# Machine-learning estimates for possibly hypothetical materials

When the LiYS2(2 0 -1) surface in C2/m, #12 (from the bulk band edges) is calculated with ML-HSE06, the ionization energy is 5.9 eV.

When zircon-type samarium vanadate is calculated with ML-r2SCAN, quasi-harmonic to first order, the mean linear thermal expansion at 300 K by r2SCAN is 3 10⁻⁶/K.

When the SrBi2Ta2O9 (100) [Cmc21]/MgF2 (100) [P42/mnm] heterointerface, lattice match 3 is calculated with ML-r2SCAN+rVV10 with HSE06 band edges, the valence offset (film less substrate) is 2.8 eV.

We ran ML-r²SCAN on CsSbSe2 in P21/c, #14 and found that its electronic permittivity by r2SCAN is 6.3.

When Ni8Ti2CO9 in R-3m, #166 is calculated with ML-r²SCAN, the shear modulus is 87 GPa.

We ran ML-r2SCAN with hybrid band edges on amorphous Ta0.7Sr0.3O2.05 on GaN (remark: a learned potential made the glass; this method failed a lab check) and found that its electron barrier is 1.7 eV.

We ran ML-HSE06 + spin-orbit coupling on the junction between ZnS0.5Te0.5 and Hg0.0625Mg0.9375S, strained to Ge (001) (remark: this method failed a lab check) and found that its hole barrier from the first layer into the second is 1.9 eV.

When NZP-type KHf2(PO4)3 is calculated with ML-r²SCAN, the mean electron mass is 5 m_e.